A fitted model's guesses for materials that may not exist.

Q: What does ML-r2SCAN+rVV10 give for monoclinic Bi₂Se₆Te (C2)?
A: The estimated band gap is 0.65 eV.

Task: estimate the ML-r2SCAN result for WB₂ on O-terminated diamond (001).
Answer: interface energy -1.24 J/m²

Q: What does ML-r2SCAN+rVV10 give for S-Ag-Nb glass (15 at.% Ag and 14 at.% Nb, balance S) (remark: a learned potential made the glass)?
A: The density is 3.80 g/cm³.

Task: estimate the ML model of the study of adsorption in HSE06+D4 (starting from r2SCAN's structures) result for the (11̄0) face of triclinic Cl₅CuLa₆O₁₃Te₂ (P1̄).
Answer: adsorption energy of Cl by HSE06+D4 -0.49 eV

Task: estimate the ML-HSE06 result for a N-for-Se substitution in monoclinic ordered CuInSe₁.₅S₀.₅ (C2) (remark: further charges may be stable).
Answer: transition level above valence band (+1/0) 0.01 eV

Task: estimate the ML-r2SCAN+rVV10 result for amorphous Ta66Bi26Fe8 oxide (remark: a learned potential made the glass).
Answer: density 7.88 g/cm³

Task: estimate the ML-r2SCAN+rVV10 result for orthorhombic B₈Cl₂H₆HgN₃O (Imm2).
Answer: mean electron mass 1.13 m_e

Q: What does ML-r2SCAN give for orthorhombic AgPPtS₂ (Cmc2₁)?
A: The estimated band gap is 0.41 eV.